Surrogate-model predictions

baddeleyite (ZrO2), (Ti_Zr–Ti_Zr) defect complex by ML-estimated DFT-HSE06 → binding energy (positive if they attract) (Ti_Zr(+1) + Ti_Zr(+1) → Ti_Zr–Ti_Zr(+2)) 0.03 eV
α-GaN, (Ni_i–Ti_Ga) defect complex by ML-predicted DFT-HSE06 → binding energy (positive if they attract) (Fermi level at mid-gap) -0.04 eV